# A fitted model's guesses (not calculations)

With ML-r2SCAN, we obtain for AlGe2As in Pmn21 (at 300 K) a phonon thermal conductivity of the isotopically pure crystal of 38 W/m-K.
With ML-r²SCANh, we obtain for Mg4Ti3CN8 in P1, triclinic a static dielectric constant of 25.2.
With ML-r2SCAN, we obtain for SbO2F in Imma, orthorhombic a shear modulus of 77 GPa.
With ML-r2SCAN, we obtain for Ir2VMg in Fm-3m a bulk elastic modulus of 231 GPa.
With ML-r2SCAN, we obtain for the (11-21) LaAgNi surface in P-62m, hexagonal a surface energy of 0.92 J m⁻².
Calculations on Ca3CuSi2O8 in P2_1/c, monoclinic with ML-HSE06 yield an electronic part of the relative permittivity (ε_el) of 3.02.
With ML-r2SCAN, we obtain for the (010) surface of LaHf2Co6 in Cmcm an energy of adsorption of NH2 (r²SCAN meta-GGA) of -1.36 eV.
Calculations on the (100) LiSi2N3 surface in Cmc2_1, orthorhombic (from the bulk band edges) with ML-r2SCAN yield an ionisation energy of 6.45 eV.
Calculations on Eu4PdO6 in R-3c, rhombohedral with ML-r2SCAN (remark: without LO-TO splitting) yield a highest phonon wavenumber at q = 0 (without LO–TO splitting) of 524 cm^-1.
With ML-DD-RSH-CAM, we obtain for a Se vacancy in Al5As3SeS2 in Pmc2_1, orthorhombic (remark: further charges may be stable) an ε(0/-1) − E_v of 2.25 eV.
Calculations on amorphous Nb27Bi6Te67 with ML-r2SCAN (remark: a learned potential made the glass) yield a low-frequency dielectric constant of 24.0.
With ML-HSE06, we obtain for Cs5Ba3Sc2AgBi6 in C2/m, monoclinic a predicted E_gap of 1.19 eV.